Neither calculated nor measured, every value below is a machine-learned model's estimate of what the named method would find. Some random noise has been added.

We consider a cluster of two Sb substituted next to a vacancy in elemental silicon with the H_i defect attached, for which the estimated HSE06 hybrid DFT trap binding energy (last interstitial only, all species neutral, positive if trapped) is about 2.6 eV.
Turning to the Ag_{Si}–Br_{Si} complex in zinc blende SiGe (compositionally ordered alloy), the estimated HSE06 hybrid DFT E_b for neutral defects (energy released on pairing) amounts to 1.7 eV.
The estimated HSE06 hybrid DFT data give the sequential binding energy (energy with which the preformed neutral cluster holds one further neutral interstitial) for the Fe interstitial trapped by a vacancy decorated with one P on adjacent substitutional sites in diamond cubic Si (Fd-3m) as 4.0 eV.
Estimated r2SCAN meta-GGA dopant segregation energy for an interface between a-La0.6Al0.4O1.5 and Ge (100) containing the Fe interstitial (remark: an idealized interface; a learned potential made the glass): about -1.7 eV.
